| formula | symmetry | method | lowest volume plasmon energy E_p [eV] |
|---|---|---|---|
| Hf8Al2CoPd3Ru2 | C2/m | ML-DFT (r2SCAN) | 15.5 |
| In6Pd6La | Immm, orthorhombic | ML-DFT (r2SCAN) | 11.7 |
| La3CS2 | C2/c, monoclinic | ML-DFT (r2SCAN) | 2.8 |
| Nb2H3 | P2_1/m, monoclinic | ML-DFT (r2SCAN) | 18.6 |
| LaZn2Si2 | C2/m | ML-DFT (r2SCAN) | 14.2 |
| Zr4MgSr2Ge3 | P-4m2, tetragonal | ML-DFT (r2SCAN) | 14.2 |
| RuCr4V5 | P4/mmm, tetragonal | ML-DFT (r2SCAN) | 10.6 |
| Zn3Be2MgSi2 | P4/m, tetragonal | ML-DFT (r2SCAN) | 15.4 |
| Cu12Mg3CaSi3Ge | Cmcm, orthorhombic | ML-DFT (r2SCAN) | 14.6 |
| Nb5Ru6Ga | C2/m | ML-DFT (r2SCAN) | 15.1 |
| Sr2Ta3Ge4MoC2 | P4/mmm, tetragonal | ML-DFT (r2SCAN) | 16.8 |
| Pt2Pd21Ta2Sc3La3 | P-3m1, trigonal | ML-DFT (r2SCAN) | 9.7 |